Output of a DFT surrogate.

ML-r2SCAN meta-GGA run on Mg3Lu2GeS4 (Cm), (010) surface finished: IP = 4.15 eV
ML-HSE06 hybrid DFT run on InGeAgF6 (C2/c), (001) surface, from the bulk band edges finished: IP = 6.45 eV